crystal, space group, functional, remark, result
"Ge/CdSe, pseudomorphic on Zn0.625Cd0.375Se(001)", -, ML-HSE06 with spin–orbit coupling, this method failed a lab check, hole barrier from the first layer into the second 1.3 eV
InAs0.75Sb0.25/Al0.0625Ga0.9375Sb on GaSb(001), -, ML-HSE06 with spin–orbit coupling, this method failed a lab check, hole barrier from the first layer into the second -0.3 eV
monoclinic Sr2ZnSi2O7, "C2/c, No. 15", ML-r2SCAN meta-GGA, -, static dielectric constant 9
rhombohedral InSe(0001) with a RbTmS2(0001) overlayer, -, ML-r²SCAN+rVV10 with HSE06 band edges, 4f levels left out, valence offset (film less substrate) 1.2 eV